Machine-learning estimates for known or invented materials:

When PdAu2Mg2 (space group I4/mmm) is calculated with ML-r2SCAN, the elastic stiffness C33 is 136 GPa. When MgGa2Te2Se2 (space group P21/m) is calculated with ML-r2SCAN+rVV10, the elastic stiffness C33 is 48 GPa. When Sm3NO3 (space group Pnma) is calculated with ML-r2SCAN, the elastic stiffness C33 is 187 GPa. When Li23CuHf12O36 (space group C2) is calculated with ML-r2SCAN, the elastic stiffness C33 is 195 GPa. When Zr6C5O (space group C2/m) is calculated with ML-r2SCAN, the elastic stiffness C33 is 451 GPa. When alpha-Ta3P is calculated with ML-r2SCAN, the elastic stiffness C33 is 381 GPa. We ran ML-r2SCAN on NbVB4 (space group P6/mmm) and found that its elastic stiffness C33 is 456 GPa. When MgHfS3 (space group R-3) is calculated with ML-r2SCAN+rVV10, the elastic stiffness C33 is 116 GPa. We ran ML-r2SCAN on LaRuRhZn2 (space group Cmcm) and found that its elastic stiffness C33 is 162 GPa. When Sr3Ga4Si2 (space group C2/m) is calculated with ML-r2SCAN, the elastic stiffness C33 is 119 GPa. We ran ML-r2SCAN on WMnCoNi (space group Amm2) and found that its elastic stiffness C33 is 361 GPa. When Ta3Ir4Al (space group Pmmm) is calculated with ML-r2SCAN, the elastic stiffness C33 is 424 GPa. When Co2Sb2AsP (space group P4mm) is calculated with ML-r2SCAN, the elastic stiffness C33 is 268 GPa. When GeVGaN (space group P-3m1) is calculated with ML-r2SCAN, the elastic stiffness C33 is 250 GPa. We ran ML-r2SCAN+rVV10 on Ba2LaGa (space group R3m) and found that its elastic stiffness C33 is 25 GPa. We ran ML-r2SCAN+rVV10 and r2SCAN on Cd3In2Se6 (space group R3) and found that its elastic stiffness C33 is 61 GPa. We ran ML-r2SCAN+rVV10 on MgAl2Te2S2 (space group C2) and found that its elastic stiffness C33 is 59 GPa. We ran ML-r2SCAN on CeNb2C3 (space group Cm) and found that its elastic stiffness C33 is 390 GPa. We ran ML-r2SCAN on Y2InPo8Se8 (space group Cmmm) and found that its elastic stiffness C33 is 64 GPa. We ran ML-r2SCAN on RbCu2Sb2 (space group I4/mmm) and found that its elastic stiffness C33 is 62 GPa. When Nb5MoSn2 (space group P-4m2) is calculated with ML-r2SCAN, the elastic stiffness C33 is 301 GPa. We ran ML-r2SCAN+rVV10 on Ti7Bi2 (space group P-62m) and found that its elastic stiffness C33 is 167 GPa. When Sr8Sc4AlGa3S20 (space group Cmc21) is calculated with ML-r2SCAN, the elastic stiffness C33 is 88 GPa. When Mg4PdRh2Au (space group P3m1) is calculated with ML-r2SCAN, the elastic stiffness C33 is 204 GPa.